Estimates for ideal, clean interfaces

ML-estimated r2SCAN+rVV10 run on Fe(110)–rhombohedral perovskite-type LaAlO3(10−14) interface (remark: this method failed a lab check: a work of adhesion's change between two substrates) finished: separation work = 1.5 J m⁻²
ML-estimated r2SCAN+rVV10 run on Ta(110)/Sm2O2S(01-11) interface (remark: this method failed a lab check: work of separation) finished: ideal work of separation (W_sep) = 2.18 J m⁻²
ML-estimated r2SCAN+rVV10 run on ZrRu(111)/CaZn2P2(0001) interface (remark: this method failed a lab check: work of separation) finished: ideal work of separation (W_sep) = 2.97 J m⁻²
ML-estimated r2SCAN+rVV10 run on TiB(001)/cubic ZrO2(111) interface (remark: this method failed a lab check: work of separation) finished: ideal work of separation (W_sep) = 2.18 J m⁻²
ML-estimated r2SCAN+rVV10 run on Sc5Ge3(10-11)/RbYS2(10-14) interface (remark: this method failed a lab check: work of separation) finished: ideal work of separation (W_sep) = 1 J m⁻²
ML-estimated r2SCAN+rVV10 run on NiSb(10-10)/VP(10-10) interface finished: ideal work of separation (W_sep) = 1.16 J m⁻²
ML-estimated r2SCAN+rVV10 run on KZnF3(100)/SiGe(110) interface finished: ideal work of separation (W_sep) = 0.91 J m⁻²
ML-estimated r2SCAN+rVV10 run on ThNi2(10-11)/RbCl(110) interface (remark: this method failed a lab check: work of separation) finished: ideal work of separation (W_sep) = 0.48 J m⁻²
ML-estimated r2SCAN+rVV10 run on Fd-3m LiZn(100) on P-6m2 MoP(0001) finished: ideal work of separation (W_sep) = 2.97 J m⁻²
ML-estimated r2SCAN+rVV10 run on Ir(001)–rhombohedral perovskite-type LaAlO3(10−14) interface (remark: this method failed a lab check: a work of adhesion's change between two substrates) finished: separation work = 1.76 J m⁻²
ML-estimated r2SCAN+rVV10 run on Ir(111)/La2O2S(0001) interface (remark: this method failed a lab check: work of separation) finished: ideal work of separation (W_sep) = 1.4 J m⁻²
ML-estimated r2SCAN+rVV10 run on FePt(001)/LaRu2(111) interface finished: ideal work of separation (W_sep) = 3.21 J m⁻²